Estimates, from a fitted model

# ML-estimated Debye temperature θ_D [kelvin]; ML-estimated highest zone-centre phonon frequency [cm⁻¹]
PdMo3B3 = 590 667
Fe3O [Pnma] = 340 489
RhSn4 = 250 185
Sr2CuSe0.22W0.78O6 = 370 866
MoPPd [Pnma] = 340 403
CuAl3La = 410 330
cubic Mo3Al2Si [#213] = 400 470
Ni3LaS2 = 340 318
SmPdIn3 = 210 193
CaCsAs3O9 = 340 986
VCuNaO4 = 430 882
CaSb3 = 200 183
MnRu0.85Pd4.15P = 270 317
AsRuGe = 380 324
LaB2Rh2N = 390 1067
Mg3Al = 390 302
Cu4TlTb = 270 238
Mg3Si2O6 = 770 931
LaSr0.26Ba0.74NiO4 = 360 649
Pb3Li5Ag = 180 315
Ru4LaSi12 = 550 469
CaRuP0.8S0.2 = 340 440
copper(III) fluoride = 370 582
Co2Al9Y = 510 395